Estimates, from a fitted model

# ML-estimated modulus of compression [gigapascals]; ML-estimated heat of formation [eV atom⁻¹]
Sr6Si3SO15 87 -3.18
Y3Cr3In5Se6S12 56 -1.16
PrGaRh4 162 -0.56
Cu2GeWSe6 31.8 -0.35
BaK2Si4 22.8 -0.28
Fe1.49Mg0.51GeO4 155 -1.98
Ba2GeTe4 23.5 -1.20
Ba3TaAlCo2O10 129 -2.79
MnTe0.96S0.04 39.0 -0.56
Bi1.96Ho0.04Se3 40.5 -0.32
In2S5 27.4 -0.51
BaSm6MgH4O13 110 -3.06
Zn3P 60 -0.16
CaMn4Al8B9Ru21 240 -0.48
Pr2Ge2Te 70 -1.16
Lu2Fe4O9 163 -2.48
Zr3V4Ni2O2 181 -1.16
Ni3BPt 239 -0.23
CuSiSb2 66 0.01
RbAlS2 24.6 -1.57
K3AgCr2O8 34.1 -1.79
La0.96Fe0.94Mn0.06O3 166 -2.85
Ge16Te12S5 36.7 -0.24
K0.9Na1.1MgC2O6 57 -2.14
MnPTe 43.9 -0.36
LaFe4P10.8As1.2 146 -0.58
LiNd4HS7 67 -2.06
Ba0.42Cu4Sb7.19Sn4.81 59 -0.14
RbEuFe4Sb4 41.5 -0.34
OsC0.9306Rh0.0594 358 0.11
TiC0.9009In0.0091 237 -0.95
Nd(BrO3)3 37.7 -0.70